Q: What does ML-hybrid DFT (HSE06) give for NdMgAsO (1 0 0) (P4/nmm) (from the bulk band edges) (remark: 4f levels left out)?
A: The ionization energy is 4.22 eV.

Q: What does ML-DFT (r2SCAN) give for amorphous Sr56Si44 oxide (remark: a learned potential made the glass)?
A: The predicted gap with tail states is 4.11 eV.

Task: estimate the ML-DFT (r2SCAN) result for a neutral oxygen vacancy defect in La2GdSbO7 (Imma) (under oxygen-rich conditions).
Answer: formation energy 4.02 eV

Task: estimate the ML-r2SCAN+U result for Na2MnF6 (P-3m1).
Answer: formation energy -2.86 eV per atom